formula; space group; case; theory; remark; result
Ni5Rh6Ge; P-3m1; (20-21) surface; ML-r²SCAN; -; WF 4.78 eV
zinc metastannate; R3c; Zn antisite on the Sn site, growth conditions most conducive to defect formation; ML-r²SCAN with HSE06 band edges; further charges may be stable; ΔH_f (E_F = E_VBM + E_g/2) 2.97 eV
amorphous Zr0.6Al0.4O1.31N0.33; -; -; ML-r²SCAN; a learned potential made the glass; low-frequency dielectric constant 19.5
Zr6Ge9O5; C2; -; ML-PBEsol; -; bulk elastic modulus 129 GPa
amorphous Zr86Si14 oxide; -; -; ML-r²SCAN with HSE06's shift; "a learned potential made the glass; this method failed a lab check"; predicted E_Tauc 5.18 eV
BiAsS3; Pnma; -; ML-r²SCAN and r²SCAN+rVV10; -; ε_∞ 11.9
Ca3Co2O6; C2/c; (13-3) surface, from the bulk band edges; ML-HSE06; -; ionization energy 5.09 eV
Mg3CrIn6Sn2Te12; Amm2; -; ML-r²SCAN+rVV10; -; predicted E_g 0.00 eV
P-3m1 Hf2N2S(0001) on Fm-3m PtSn2(110), fit 2; -; -; ML-r²SCAN+rVV10; this method failed a lab check; work of separation 0.73 J/m2
LaCo2B2; Fddd; -; ML-r²SCAN; -; enthalpy of formation -0.41 eV atom⁻¹
C3H10BrNO3; P212121; -; ML-r²SCAN+rVV10; -; hole eff. mass 10.8 m0
Zn3MnS4; Pmn21; -; ML-r²SCAN+rVV10; without LO-TO splitting; highest optical phonon frequency at Γ 339 cm⁻¹
amorphous Si45Ta41Al14 oxide; -; -; ML-r²SCAN; a learned potential made the glass; low-frequency dielectric constant 8.0
(011)-oriented Gd8BiAl7O24 surface; P-1; -; ML-r²SCAN; -; γ_surf 1.35 J/m2
Sr5Nb2O10; Cmc21; O self-interstitial; ML-r²SCAN with HSE06 band edges; further charges may be stable; (+1/0) donor level above the valence band 0.93 eV
amorphous Ga19S42Te39; -; -; an ML model of a learned potential; -; mass density ρ_m 4.40 g cm⁻³
C20H10Cl2N2; C2/c; -; ML-r²SCAN+rVV10; -; predicted E_g 1.94 eV
La5Mg4Zn2; R3m; -; ML-r²SCAN; -; intraband plasma frequency 2.01 eV
(10-14)-oriented Hf4Ti3N5 surface; R3m; -; ML-RPBE; -; E_ads(H) from RPBE -0.98 eV
magnesium molybdate; P2/c; Ni on the Mg site; ML-DD-RSH-CAM; further charges may be stable; (+1/0) donor level above the valence band 1.78 eV
GaZn3; I4/mmm; -; ML-r²SCAN; -; shear modulus G 16.8 GPa
KTaO3/Sr0.5Ca0.5Sn0.25Ti0.75O3 interface (substrate: Sr0.5Ca0.5Zr0.25Ti0.75O3(001)); -; -; an ML model of a dielectric-dependent hybrid+SOC; this method failed a lab check; conduction-band offset (Sr0.5Ca0.5Sn0.25Ti0.75O3 minus KTaO3) 0.27 eV
In0.5625Al0.4375As0.9375Sb0.0625/In0.75Al0.25As0.5Sb0.5 interface (substrate: InP(001)); -; -; ML-HSE06+SOC; this method failed a lab check; valence-band offset (In0.5625Al0.4375As0.9375Sb0.0625 minus In0.75Al0.25As0.5Sb0.5) -0.66 eV
BaGa2Ge2O8; P21/c; O self-interstitial; ML-HSE06; further charges may be stable; (+1/0) donor level above the valence band 1.36 eV
Pd; Fm-3m; dilute Hf solute; ML-r²SCAN; -; E_sol relative to the pure solute element -3.78 eV
Na3InAu2F6; C2/m; -; ML-HSE06; -; predicted E_g 2.18 eV
NdGeSbO6; P312; Li on the Nd site; ML-DD-RSH-CAM; "further charges may be stable; 4f levels left out"; (0/-1) acceptor level above the valence band 2.45 eV
face-centered cubic rhodium; -; dilute W impurity; ML-r²SCAN; -; E_sol relative to the pure solute element -1.14 eV
La2Si3O9; C2/m; -; ML-r²SCANh; -; predicted E_g 5.95 eV
Rh(100)/ML GaTe junction; -; -; ML-r²SCAN+rVV10 with HSE06 band edges; this method failed a lab check; n-type Schottky barrier 0.90 eV
amorphous (ZnO)0.651(Ta2O5)0.16(MgO)0.166(P2O5)0.024; -; -; ML-r²SCAN+rVV10; a learned potential made the glass; material density 6.23 g cm⁻³
amorphous Nb2O5–P2O5 (96 mol% Nb2O5, 4 mol% P2O5); -; -; ML-r²SCAN+rVV10; a learned potential made the glass; formation energy relative to the pure elements -2.81 eV atom⁻¹